# Predictions of a model fitted to DFT for possibly hypothetical materials (not calculations)

ML-r²SCAN with HSE06 band edges run on PdSn3/Si (110) interface (remark: this method failed a lab check) finished: Ec − EF at the interface = 0.69 eV
ML-DFT-r2SCAN run on a-HfO2 with a TaHf metal gate (remark: a learned potential made the glass; this method failed a lab check) finished: metal gate effective work function = 3.56 eV
ML-r²SCAN+rVV10 run on bilayer NiSeO3 (remark: this method failed a lab check) finished: ideal work of separation = 0.344 J m-2
ML-DFT-HSE06 run on C9H6N2O3 (P2_1/c) finished: optical dielectric constant = 3.21
ML-DFT-r2SCAN run on PbPd (Pbca), neutral V_Pb, Pb-rich finished: defect formation enthalpy ΔHf = 1.46 eV
ML-DFT-r2SCAN run on NaLiSi2S5 (P21) (remark: without LO-TO splitting) finished: highest Γ-point phonon frequency = 619 cm-1
ML-r²SCAN+rVV10 run on Pt (111)–TaN-terminated TaN (0001) (ε-TaN type) interface (remark: this method failed a lab check) finished: work of separation W_sep = 2.56 J m-2
ML-DFT-r2SCAN run on Sr2MnAlGa6S12 (Pmm2), (101) surface, from the bulk band edges finished: ionization potential = 5.17 eV
ML-DFT-HSE06 run on Sr4Sc3Ir2O9 (P4/nmm) finished: estimated band gap = 0.00 eV
ML-r²SCAN+rVV10 run on CsAcSnS3 (P2_1/m) finished: shear modulus μ = 12.8 GPa
ML-DFT-r2SCAN run on Ta3B4 on Si(110), with segregated Te finished: interfacial energy γ = 1.64 J m-2
ML-r²SCAN with hybrid band edges run on a-CuO/InP gate stack (remark: a learned potential made the glass; this method failed a lab check) finished: conduction-band edge of the insulator above that of the semiconductor = 1.22 eV